Properties predicted by machine learning for materials that may not exist (not first-principles results).

Q: What does ML-r²SCAN give for the Fe_Si–Si_Fe double antisite in niobium iron silicide NbFeSi2 in Pbam (charge: 0)?
A: The energy to exchange two nearby atoms is 2.14 eV.